A fitted model's guesses for possibly hypothetical materials:

[ML-r2SCAN+U on a learned potential's paths] copper(II) metavanadate in #5, O vacancy migration, ion charge: 3, path: the easiest: E_mig = 0.53 eV
[ML-r2SCAN on a learned potential's paths] beta-metaboric acid, O vacancy migration, ion charge: -2, path: the easiest: E_mig = 0.90 eV
[ML-r2SCAN on a learned potential's paths] HgMn2GaS4 in Pmn21, Hg migration by the vacancy mechanism, charge: 1, path: the easiest: E_mig = 0.89 eV
[ML-r2SCAN on a learned potential's paths] BeMgTe₂ in #143, interstitial Te (Teᵢ) diffusion, path: the easiest: E_mig = 0.19 eV
[ML-HSE06 on a learned potential's paths] dibarium germanate in #14, Ba vacancy migration, ion charge: 2, path: the easiest: E_mig = 1.49 eV
[ML-r2SCAN on a learned potential's paths] CdB₄As₄S in #160, interstitial Cd (Cdᵢ) diffusion, ion charge: 2, path: the easiest: E_mig = 0.27 eV
[ML-HSE06 on a learned potential's paths] MgSb2O5 in C222, Mg migration by the vacancy mechanism, charge: 2, path: the easiest: E_mig = 1.90 eV
[ML-HSE06 on a learned potential's paths] anhydrous calcium sulfate in #88, Ca vacancy migration, ion charge: 2, path: the easiest: E_mig = 2.30 eV
[ML-r2SCAN+U on a learned potential's paths] ZrNi₂O₄ in #227, Ni vacancy migration, ion charge: 2, path: the easiest: E_mig = 1.29 eV
[ML-HSE06 on a learned potential's paths] SnAu₂RaS₄ in #23, interstitial Sn (Snᵢ) diffusion, ion charge: 2, path: the easiest: E_mig = 0.60 eV
[ML-r2SCAN on a learned potential's paths] sodium orthotantalate in #15, interstitial Na (Naᵢ) diffusion, ion charge: 1, path: the easiest: E_mig = 0.26 eV
[ML-r2SCAN on a learned potential's paths] RbBiSe₂O₈ in #147, interstitial Se (Seᵢ) diffusion, ion charge: 2, path: the easiest: E_mig = 0.93 eV